Surrogate-model predictions

P21/m NbSe3(001) on R32 Ni3Se2(11-20) by ML-predicted r2SCAN+rVV10 -> work of separation 1.83 J m⁻²
R-3m RbErS2 (10-11) covered by Pm-3m TiIr3 (100) by ML-predicted r2SCAN+rVV10 (remark: this method failed a lab check: work of separation) -> work of separation 1.52 J m⁻²
P2_1/c TaON (100) covered by Pm-3m HoTl (110) by ML-predicted r2SCAN+rVV10 (remark: this method failed a lab check: work of separation) -> work of separation 1.93 J m⁻²
film of Hf (0001) on TaSi2 (11−21) by ML-predicted r2SCAN+rVV10 (remark: this method has passed no lab check, and failed one on pairs that react) -> work of separation 4.46 J m⁻²
Immm RbO (011) covered by F-43m CdTe (110) by ML-predicted r2SCAN+rVV10 -> work of separation 0.26 J m⁻²
P2_1/m PbTi3O7 (001) covered by I4_1md TaAs (101) by ML-predicted r2SCAN+rVV10 (remark: this method failed a lab check: work of separation) -> work of separation 1.18 J m⁻²
Pm-3n V3Si (100) covered by P6_3/mmc Be (10-11) by ML-predicted r2SCAN+rVV10 -> work of separation 3.49 J m⁻²
P4/mmm TaRu (111) covered by Cmcm HfGe2 (001) by ML-predicted r2SCAN+rVV10 -> work of separation 3.73 J m⁻²
P-3m1 HfSe2 (0001) covered by P-3m1 CaCd2As2 (0001) by ML-predicted r2SCAN+rVV10 -> work of separation 0.45 J m⁻²
film of Ba (110) on baddeleyite-type ZrO2 (−111) by ML-predicted r2SCAN+rVV10 (remark: this method failed a lab check: a work of adhesion's change between two substrates) -> work of separation 0.97 J m⁻²
P4/nmm InBi (001) covered by Pm-3m PdCu3 (100) by ML-predicted r2SCAN+rVV10 -> work of separation 1.57 J m⁻²
Cmcm YGe3(010) on Immm Nb3B4(001) by ML-predicted r2SCAN+rVV10 -> work of separation 3.78 J m⁻²
P6_3mc Ru7B3 (0001) covered by P-3m1 TiTe2 (0001) by ML-predicted r2SCAN+rVV10 -> work of separation 2.3 J m⁻²
Fm-3m LaTe(100) on Fm-3m NiSi2(111) by ML-predicted r2SCAN+rVV10 -> work of separation 1.81 J m⁻²
C2/m TaAs2 (10-1) covered by Cmcm YSi (001) by ML-predicted r2SCAN+rVV10 -> work of separation 1.46 J m⁻²
R-3m Bi2GeTe4(0001) on F-43m AlSb(111)B by ML-predicted r2SCAN+rVV10 -> work of separation 0.39 J m⁻²
film of Fe (110) on AlN (11−20) by ML-predicted r2SCAN+rVV10 (remark: this method failed its lab check) -> work of separation 2.57 J m⁻²
P-31m BaSb2O6 (10-11) covered by Pnma ZrPtGe (101) by ML-predicted r2SCAN+rVV10 (remark: this method failed a lab check: work of separation) -> work of separation 2.37 J m⁻²
Pm-3m TiRu(111) on Cmcm VB(010) by ML-predicted r2SCAN+rVV10 -> work of separation 4.77 J m⁻²
P2_1/m ZrS3 (001) covered by P6_3mc CdSe (11-20) by ML-predicted r2SCAN+rVV10 -> work of separation 0.22 J m⁻²
C2/m Y2Si2O7 (110) covered by Pm-3m LaMg (110) by ML-predicted r2SCAN+rVV10 (remark: this method failed a lab check: work of separation) -> work of separation 1.1 J m⁻²
Pm-3m ScAl3 (111) covered by I4/mcm Pt3Ge (101) by ML-predicted r2SCAN+rVV10 -> work of separation 3.96 J m⁻²
P-6m2 WN (0001) covered by Im-3m Na (110) by ML-predicted r2SCAN+rVV10 -> work of separation 2.86 J m⁻²
Pnnm RuAs2 (010) covered by P6_3mc BeO (0001)A by ML-predicted r2SCAN+rVV10 -> work of separation 1.16 J m⁻²
Fm-3m LuS (100) covered by P4_2/n Hf3Ge (100) by ML-predicted r2SCAN+rVV10 -> work of separation 2.4 J m⁻²
Ibam SiSe2 (110) covered by Pm-3m NbRh3 (100) by ML-predicted r2SCAN+rVV10 (remark: this method failed a lab check: work of separation) -> work of separation 1.86 J m⁻²
F-43m InAs (100) covered by I4/mmm WSi2 (001) by ML-predicted r2SCAN+rVV10 (remark: this method failed a lab check: work of separation) -> work of separation 1.77 J m⁻²
Pm-3m YAg (110) covered by Pnnm Pd2B (010) by ML-predicted r2SCAN+rVV10 -> work of separation 2.89 J m⁻²
I-42d AgGaS2 (110) covered by P-6m2 WN (0001) by ML-predicted r2SCAN+rVV10 (remark: this method failed a lab check: work of separation) -> work of separation 2.91 J m⁻²
F-43m ScNiSb (110) covered by P6_3/mmc Ti (10-11) by ML-predicted r2SCAN+rVV10 (remark: this method failed a lab check: work of separation) -> work of separation 2.9 J m⁻²
F-43m GaAs(110) on P-3m1 CaI2(0001) by ML-predicted r2SCAN+rVV10 -> work of separation 0.19 J m⁻²
I4/mcm W2B (101) covered by Pnma IrGe (101) by ML-predicted r2SCAN+rVV10 -> work of separation 4.3 J m⁻²